Estimates, from a fitted model

# ML-estimated dielectric constant; ML-estimated highest optical phonon frequency [cm-1]; ML-estimated Debye temperature [K]; ML-estimated total thermal conductivity [W/(m K)]; ML-estimated formation enthalpy [eV/atom]
Fe₃In₁₂Tb₂S₂₄ | 16, 355, 260, 1.12, -0.89
TaZrLaO₆ | 38, 827, 430, 2.80, -3.58
CuCl2O8 (P21/c) | 4.9, 1376, 250, 2.03, -0.24
BiI₀.₁₆Br₀.₈₄O | 42, 489, 160, 0.86, -1.15
KI₂Cl₇ | 5.7, 347, 130, 0.66, -0.69
Cl2MnO3 | 5.6, 936, 240, 3.40, -0.91
Li5IO6 (R-3c) | 11, 691, 560, 2.66, -1.76
Ta₂Na₂SrO₇ | 38, 854, 450, 2.01, -2.97
Ni₃SeO₆ | 9, 771, 510, 5.7, -1.17
BiGeS6V | 28, 453, 230, 1.03, -0.52
ScSr₄B₃O₁₀ | 11, 1343, 450, 1.75, -3.25
Sr₀.₉₉₅₅Pr₀.₀₀₃Ti₀.₂₂Zr₀.₇₈O₃ | 58, 802, 540, 3.37, -3.60
Ba₂ZrSi₂O₈ | 13, 1011, 410, 1.97, -3.47
AgBIrS₄ | 11, 800, 240, 1.86, -0.42
Na₁.₃₇Ag₀.₆₃MoO₄ | 9, 886, 290, 1.42, -1.84
YbGdO₃ | 21, 611, 390, 3.67, -3.77
Al0.7In0.3N | 10, 770, 660, 19.8, -1.14
PbO₁.₉₄₈Se₀.₀₂ | 19, 665, 300, 9.2, -0.92
Ru₀.₉₇Ni₀.₀₃S₁.₉₅ | 17, 455, 540, 16.5, -0.69
Cu₀.₇₅Ni₀.₂₅F₂ | 5.3, 590, 380, 3.08, -1.97
CaSb₀.₃₆P₁.₆₄ | 18, 406, 350, 2.72, -0.86
FeTeO4 | 16, 820, 430, 5.00, -1.39
Mg₀.₉₆Be₀.₀₄As₂ | 13, 383, 270, 3.11, -0.41
Ca2O16Sc5TaTi2 | 39, 789, 580, 2.29, -3.59
NaCl₀.₉₈Br₀.₀₂ | 5.8, 174, 310, 4.94, -2.13
NiBa₂B₂O₆ (C2/m, monoclinic) | 10, 1277, 390, 3.02, -2.75
H2Se | 4.7, 3077, 170, 4.19, -0.06
GdSeF | 16, 326, 290, 2.87, -3.13
Mg₀.₆Ga₀.₄O | 11, 638, 630, 10.5, -2.68
YKO₂ | 12, 468, 460, 6.6, -3.09
BeNaAsO₄ | 6.1, 977, 490, 5.6, -2.20
Ce₂Se₂TiN₂ (P3̄m1, trigonal) | 27, 550, 300, 2.40, -1.94